Surrogate-model predictions

formula & space group & system & method & remark & result \\
\hline
HfZrO4 & Pc & Re occupying one Zr site and Ga at a site normally held by Zr side by side, an ordered alloy & estimated HSE06 & shallow levels aren't counted & location of ε(-1/-2) above the valence band edge 4.68 eV \\
diamond & - & vacancy on the C site paired with a N interstitial & estimated HSE06 & - & binding energy with pair and constituents neutral 6.55 eV \\